These calculated values have been blurred a little, so none is exact

Calculations on lanthanum substituting for hafnium next to tin substituting for hafnium in monoclinic HfO2 with approximate HSE06 (remark: the host may rearrange around La_Hf–Sn_Hf(+1); the host may rearrange around La_Hf(+1)) yield a binding energy of the pair in charge state +1 of 0.44 eV.
Calculations on a complex of a Cl_O substitution and a Zr_Al substitution in α-Al2O3 with approximate HSE06 (remark: some electrons of Cl_O–Zr_Al(-3) may be the host's own; the host may rearrange around Cl_O(-1)) yield a binding energy for Cl_O(-1) + Zr_Al(-1) + e⁻ → Cl_O–Zr_Al(-3) of 1.45 eV.